# Properties predicted by machine learning for materials that may not exist (not first-principles results)

Calculations on HfCoCr2 in Cmcm with ML-DFT (r2SCAN) yield a bulk over shear modulus of 1.72.

Calculations on Zn₅Si in P3m1 with ML-DFT (r2SCAN) yield a bulk over shear modulus of 3.34.

Calculations on CdSi₂O₅ in Pbam with ML-DFT (r2SCAN) yield a bulk over shear modulus of 2.00.

Calculations on MoNiRhPt in I4̄m2 with ML-DFT (r2SCAN) yield a bulk over shear modulus of 2.25.

Calculations on Ta₂Nb₄Ag₃Sb₆ in P4/mmm with ML-r²SCAN+rVV10 yield a bulk over shear modulus of 2.34.

Calculations on ordered GeTe₀.₂₅S₀.₇₅ in P6₃/mmc with ML-r²SCAN+rVV10 yield a bulk over shear modulus of 1.80.

With ML-DFT (r2SCAN), we obtain for wurtzite lithium chloride a bulk over shear modulus of 2.95.

Calculations on Tl₃SiTe₃ in P1̄ with ML-DFT (r2SCAN) yield a bulk over shear modulus of 2.40.

Calculations on BMgF₆ in C2/m with ML-DFT (r2SCAN) yield a bulk over shear modulus of 2.25.

Calculations on PtTi₃ in R3̄m with ML-DFT (r2SCAN) yield a bulk over shear modulus of 2.33.

Calculations on Cr₇GaMoPd₇Au₈ in Cmcm with ML-DFT (r2SCAN) yield a bulk over shear modulus of 3.34.

With ML-DFT (r2SCAN), we obtain for Nd₃TaO₇ in Cmcm a bulk over shear modulus of 1.83.